Calculated results with some random noise added

## polar orthorhombic HfO<sub>2</sub> (No. 29), Sc<sub>Hf</sub>-Mg<sub>Hf</sub> complex
approximate HSE06 results
complex binding energy (Mg<sub>Hf</sub>′′ + Sc<sub>Hf</sub>′ -> (Mg<sub>Hf</sub>–Sc<sub>Hf</sub>)′′′, positive = bound): -0.31 eV

## corundum (Al<sub>2</sub>O<sub>3</sub>), Zn<sub>Al</sub>-C<sub>Al</sub> complex
approximate HSE06 results
ε(3+/2+) − E<sub>v</sub>: -0.29 eV